Machine-learning estimates, not calculations

{"formula": "monoclinic ZrO2", "sg": "P21/c", "case": "Y in place of one Zr atom beside a C_Zr substitution", "xc": "ML-predicted HSE06", "binding energy associated with C_Zr(0) + Y_Zr(-1) → C_Zr–Y_Zr(-1) [eV]": 0.55}
{"formula": "2H-AlN", "case": "Ca on Al's site next to interstitial Na", "xc": "ML-HSE06", "binding energy of the pair in charge state +2 [eV]": 0.01}
{"formula": "diamond", "case": "single N interstitial adjacent to substitutional O on the C site", "xc": "estimated HSE06", "defect-pair binding energy for O_C(0) + N_i(0) → O_C–N_i(0) [eV]": 4.41}
{"formula": "monoclinic HfO2", "case": "1NN complex of Si substituting for Hf with an interstitial Co atom", "xc": "ML-estimated HSE06", "complex binding energy, Si_Hf(-2) + Co_i(0) → Si_Hf–Co_i(-2) [eV]": 1.2}
{"formula": "4H-SiC", "case": "Au_C-Cl_C complex", "xc": "ML-predicted HSE06", "E_B (neutral) [eV]": 3.61}
{"formula": "corundum (Al2O3)", "case": "Sc on Al's site next to Zr on Al's site", "xc": "ML-estimated HSE06", "E_B (neutral) [eV]": 0.42}
{"formula": "beta-Ga2O3", "sg": "C2/m", "case": "substitutional arsenic on the gallium sublattice paired with zirconium replacing a gallium atom", "xc": "ML-predicted HSE06", "charge-neutral pair binding energy [eV]": 0.21}
{"formula": "wurtzite BeO", "case": "nearest-neighbour configuration of Si substituting for Be and Mg substituting for Be", "xc": "estimated HSE06", "stabilization energy of the pair in Mg_Be(0) + Si_Be(+2) → Mg_Be–Si_Be(+2) [eV]": -0.01}
{"formula": "bixbyite In2O3", "case": "first-neighbour pair formed by the Cu interstitial and one W atom in place of a host In atom", "xc": "ML-predicted HSE06", "charge-neutral pair binding energy [eV]": -0.13}
{"formula": "α-quartz SiO2", "case": "As at a Si site next to interstitial Be", "xc": "ML-estimated HSE06", "binding energy (positive if they attract) (As_Si(-1) + Be_i(0) → As_Si–Be_i(-1)) [eV]": 1.17}
{"formula": "wurtzite GaN", "sg": "P63mc", "case": "Hf on Ga's site next to interstitial Cr", "xc": "ML-estimated HSE06", "neutral binding energy [eV]": 0.43}
{"formula": "wurtzite ZnO", "case": "nearest-neighbor pair of a Li interstitial and Sn substituting for Zn", "xc": "estimated HSE06", "binding energy (positive if they attract) (Sn_Zn(+2) + Li_i(+1) → Sn_Zn–Li_i(+3)) [eV]": -0.95}
{"formula": "zinc-blende GaAs", "case": "interstitial Co atom and Be at a site normally held by Ga side by side", "xc": "estimated HSE06", "binding energy evaluated at the conduction band's bottom [eV]": 0.48}
{"formula": "zinc-blende gallium(III) phosphide", "sg": "F-43m", "case": "defect pair of interstitial vanadium and substitutional Ge on the Ga site", "xc": "ML-hybrid DFT (HSE06)", "binding energy Eb ((Ge_Ga–vanadium_i)⁰ from Ge_Ga⁺¹ + vanadium_i⁰ + e⁻, > 0 is attractive) [eV]": 0.36}
{"formula": "tetragonal SrTiO3", "case": "single Sr vacancy and Zr at a site normally held by Sr on neighbouring sites", "xc": "ML-predicted HSE06", "binding energy with pair and constituents neutral [eV]": 5.57}
{"formula": "zircon, ZrSiO4", "case": "Mo substituting for Zr directly beside Y on the Zr sublattice", "xc": "surrogate HSE06", "energy gain upon Mo_Zr(+2) + Y_Zr(-1) → Mo_Zr–Y_Zr(+1) [eV]": 0.57}
{"formula": "rhombohedral LaAlO3", "case": "interstitial Na and the La vacancy on neighbouring sites", "xc": "estimated HSE06", "binding energy (positive if they attract) (v_La(0) + Na_i(+1) → v_La–Na_i(+1)) [eV]": 1.53}
{"formula": "cubic Sc2O3", "sg": "Ia-3", "case": "In_Sc-Li_Sc complex", "xc": "estimated HSE06", "binding energy (positive if they attract) (Fermi level at the conduction band's bottom) [eV]": -0.44}
{"formula": "cubic InP", "sg": "F-43m", "case": "nearest-neighbor pair of a F atom occupying a P site and B in place of one In atom", "xc": "estimated HSE06", "binding energy (positive if they attract) (B_In(0) + F_P(+2) → B_In–F_P(+2)) [eV]": 0.69}
{"formula": "fluorite CaF2", "case": "Sn substituting for Ca paired with an interstitial F atom at nearest-neighbour distance", "xc": "surrogate HSE06", "binding energy of the complex formed via Sn_Ca(0) + F_i(-1) → Sn_Ca–F_i(-1) [eV]": 0.31}
{"formula": "β-Si3N4", "case": "Te on the N site beside Na on the Si site", "xc": "surrogate HSE06", "binding energy associated with Na_Si(+1) + Te_N(+2) → Na_Si–Te_N(+3) [eV]": 4.47}
{"formula": "diamond cubic Si", "sg": "Fd-3m", "case": "nearest-neighbour configuration of an extra N atom between lattice sites and the Au_Si substitutional defect", "xc": "ML-estimated HSE06", "defect-pair binding energy for Au_Si(0) + N_i(0) → Au_Si–N_i(0) [eV]": 1.46}
{"formula": "HfZrO4", "sg": "Pc", "case": "Te-on-O substitution paired with substitutional Y on the Zr site at nearest-neighbour distance, an ordered alloy", "xc": "ML-HSE06", "complex binding energy for total charge +3 [eV]": 1}
{"formula": "zinc-blende CdTe", "sg": "F-43m", "case": "complex of interstitial Be and interstitial H", "xc": "estimated HSE06", "association energy for Be_i(+2) + H_i(+1) → Be_i–H_i(+3) [eV]": -0.51}